Within ML-DFT (r2SCAN), YAgMo2O8 [P-1] is found to have a mh* of 3.18 m₀.
Ba10HfGe4HN13 [C2/m] was studied in ML-r2SCAN+rVV10, where its mh* equals 3.00 m₀.
Within ML-r2SCAN+rVV10, Ga2SnBr6 [R3] is found to have a mh* of 1.73 m₀.
Tm4As3PO16 [C2/c] was studied in ML-DFT (r2SCAN), where its mh* equals 6.7 m₀.
RbNa3Fe4F16 [P21/c] was studied in ML-r2SCAN+U, where its mh* equals 19.3 m₀.
Within ML-DFT (r2SCAN), BaMg5Se6 [C2/m] is found to have a mh* of 0.82 m₀.
Sr16Gd8MoRu7O48 [C2/c] was studied in ML-DFT (r2SCAN), where its mh* equals 9.2 m₀.
Within ML-r2SCAN+rVV10, Mn2GeCl4 [Cmcm] is found to have a mh* of 1.27 m₀.
Ba3Sn4P6 [P2_1/m] was studied in ML-r2SCAN+rVV10, where its mh* equals 0.76 m₀.
Within ML-r2SCAN+rVV10, Na2SrCdSb2 [Pmc2_1] is found to have a mh* of 0.39 m₀.
ordered Rb1.5K1.5Bi [P3m1] was studied in ML-r2SCAN+rVV10, where its mh* equals 3.3 m₀.
KTlMnF6 [Cmm2] was studied in ML-DFT (r2SCAN), where its mh* equals 6.9 m₀.